At the ML-r²SCAN level, cubic CoPbSi (space group F-43m, no. 216) shows a plasma frequency of 5.27 eV.

According to ML-r2SCAN+rVV10, trigonal TaV2Se2S4 (space group P3m1, no. 156) has a plasma frequency of 1.06 eV.

At the ML-r²SCAN level, PdAu2Ge7 (space group P3m1) shows a plasma frequency of 5.07 eV.

According to ML-r²SCAN, BaY2Si6 (space group P6/mmm) has a plasma frequency of 5.46 eV.

At the ML-r²SCAN level, rhombohedral Ho2Co17N3 (space group R3m, no. 160) shows a plasma frequency of 2.03 eV.

At the ML-r²SCAN level, tetragonal VNiZn (space group P4/nmm, no. 129) shows a plasma frequency of 4.16 eV.

According to ML-r²SCAN, orthorhombic Sr4RhAg3 (space group Pmm2, no. 25) has a plasma frequency of 3.29 eV.

At the ML-r2SCAN, from the Fermi surface level, V2Co10B9 (space group I41md) shows a mean plasma frequency of 1.99 eV.

According to ML-r²SCAN, La2Nb2Ga (space group Cmmm) has a plasma frequency of 3.76 eV.

According to ML-r2SCAN, from the Fermi surface, rhombohedral Ac4TlSe3 (space group R-3m, no. 166) has a mean plasma frequency of 2.64 eV.

At the ML-r²SCAN level, orthorhombic ScRuGa (space group Pnma, no. 62) shows a plasma frequency of 3.28 eV.

At the ML-r²SCAN level, hexagonal Ca3W8Ga (space group P-6m2, no. 187) shows a plasma frequency of 3.57 eV.